These calculated values have been blurred a little, so none is exact

According to approximate HSE06, the V_Al defect adjacent to Zn at a site normally held by Al in wurtzite AlN (P63mc) (remark: Zn_Al–v_Al can rearrange into a lower defect; v_Al can rearrange into a lower defect) has a complex binding energy with E_F at mid-gap of -0.8 eV.

At the approximate HSE06 level, a vacancy of Si next to interstitial F in zinc-blende SiGe (F-43m) (an ordered alloy) (remark: v_Si–F_i(+1) can rearrange into a lower defect; v_Si–F_i(0) can rearrange into a lower defect) shows a E(+1/0) − E_VBM of 0.38 eV.

At the approximate HSE06 level, the F_C substitutional defect in the first coordination shell of P at a site normally held by C in 4H-SiC (P63mc) shows a ε(+2/+1) − E_V of 2.8 eV.

According to approximate HSE06, a complex of a Pd_Si substitution and an extra, interstitial hydrogen atom in silicon has a binding energy (positive if they attract) (between neutral defects) of 1.61 eV.

At the approximate HSE06 level, the nearest-neighbour pair of the Zr_Hf substitutional defect and interstitial O in monoclinic HfO2 (P21/c) shows a binding energy of the 0 complex of 0.08 eV.

According to approximate HSE06, the La_Zr-Y_Zr complex in HfZrO4 (Pc) (an ordered alloy) (remark: the host may rearrange around La_Zr–Y_Zr(+1); the host may rearrange around La_Zr(+1)) has an energy gain upon La_Zr(+1) + Y_Zr(0) → La_Zr–Y_Zr(+1) of 0.38 eV.

At the approximate HSE06 level, aluminum on the silicon site next to titanium in place of one hafnium atom in zircon-type HfSiO4 shows a (-2/-3) level measured from the valence band maximum of 6.48 eV.

At the approximate HSE06 level, the As_Ge-Si_Ge pair in germanium shows a fixed-charge binding energy (q = +1) of -0.13 eV.

At the approximate HSE06 level, a nearest-neighbor pair of a Ge atom occupying an Al site and C substituting for Al in α-Al2O3 shows a binding energy, neutral complex from neutral partners of 1.87 eV.

According to approximate r2SCAN, migration of the vanadium interstitial in α-quartz SiO2 (q=+2, unpaired electrons: 3) has a [0 0 1] migration barrier of 0.53 eV.

According to approximate HSE06, Ga atom at an interstitial site carrying total charge +3 in rock-salt MgO has a migration barrier (in all three dimensions) of 1.07 eV.

At the approximate r2SCAN level, Fe on interstitial sites carrying total charge +3 in GeO2 (α-quartz, unpaired electrons: 5) shows a kinetic barrier to long-range diffusion (along [0 0 1]) of 0.01 eV.

According to approximate HSE06, interstitial O and one Si atom in place of a host Zr atom side by side in monoclinic ZrO2 has a binding energy for E_F pinned at mid-gap of 0.89 eV.

At the approximate r2SCAN level, the N_O–V_O complex carrying total charge -1 in bixbyite Y2O3 (remark: At the highest saddle the closed shell isn't the lowest electronic state) shows a migration energy (in all three dimensions) of 2.33 eV.